Values estimated by a neural network for possibly hypothetical materials (not calculations):

We ran ML-r²SCAN on AgNpS3Sn (space group Cmcm) and found that its average lattice thermal conductivity κL at 300 K without isotope scattering (Boltzmann transport equation, r2SCAN) is 0.96 W/(m·K).

We ran ML-r²SCAN on Li5Si16Ge3BiAs14 (space group Imm2) (temperature: 300) and found that its average lattice thermal conductivity κL at 300 K without isotope scattering (Boltzmann transport equation, r2SCAN) is 2.57 W/(m·K).

We ran ML-r²SCAN on Al2CaO4 (space group Ama2) (at 300 kelvin) and found that its isotope-pure lattice thermal conductivity (LTC) is 4.0 W/(m·K).

When As2Cs2MgRb2 (space group R-3m) (at 300 kelvin) is calculated with ML-r2SCAN+rVV10, the isotope-pure lattice thermal conductivity (LTC) is 0.60 W/(m·K).

When BaCa3O16Ra4 (space group P-1) is calculated with ML-r²SCAN, the average lattice thermal conductivity κL at 300 K without isotope scattering (Boltzmann transport equation, r2SCAN) is 1.70 W/(m·K).

We ran ML-r2SCAN+rVV10 on AlFe3Ga3InS12 (space group P-1) (temperature: 300) and found that its average lattice thermal conductivity κL at 300 K without isotope scattering (Boltzmann transport equation, r2SCAN) is 3.3 W/(m·K).

When As2Sn3Te6 (space group R-3m) is calculated with ML-r2SCAN+rVV10, the average lattice thermal conductivity κL at 300 K without isotope scattering (Boltzmann transport equation, r2SCAN) is 1.13 W/(m·K).

We ran ML-r²SCAN on Y8Te3SO8 (space group P-3m1) (temperature: 300) and found that its average lattice thermal conductivity κL at 300 K without isotope scattering (Boltzmann transport equation, r2SCAN) is 5.0 W/(m·K).

When BiRuS (space group C2/c) (at 300 kelvin) is calculated with ML-r2SCAN+rVV10, the isotope-pure lattice thermal conductivity (LTC) is 13.7 W/(m·K).

When Al5O21P3RuSc3 (space group P-1) (temperature: 300) is calculated with ML-r²SCAN, the average lattice thermal conductivity κL at 300 K without isotope scattering (Boltzmann transport equation, r2SCAN) is 10.5 W/(m·K).

We ran ML-r²SCAN on MgOSZn (space group P-1) and found that its average lattice thermal conductivity κL at 300 K without isotope scattering (Boltzmann transport equation, r2SCAN) is 9.0 W/(m·K).

When B2Ba2CaO6 (space group C2/m) is calculated with ML-r²SCAN, the average lattice thermal conductivity κL at 300 K without isotope scattering (Boltzmann transport equation, r2SCAN) is 2.74 W/(m·K).

When S5Se2TeZn8 (space group P-4) (at 300 kelvin) is calculated with ML-r²SCAN, the isotope-pure lattice thermal conductivity (LTC) is 14.2 W/(m·K).

We ran ML-r²SCAN on CaGa4O8Sr (space group Imm2) and found that its average lattice thermal conductivity κL at 300 K without isotope scattering (Boltzmann transport equation, r2SCAN) is 1.60 W/(m·K).

When O4SeSn (space group Ima2) (at 300 kelvin) is calculated with ML-r²SCAN, the isotope-pure lattice thermal conductivity (LTC) is 3.3 W/(m·K).

When Pt2SiO4 (space group Fd-3m) is calculated with ML-r²SCAN, the average lattice thermal conductivity κL at 300 K without isotope scattering (Boltzmann transport equation, r2SCAN) is 25.8 W/(m·K).